Machine-learning estimates, not calculations

According to ML-HSE06, a defect pair of a vacancy on the Hf sublattice and Cu at an interstitial site in monoclinic HfO2 has a binding energy for Fermi level in the middle of the gap (positive if bound) of 3.96 eV.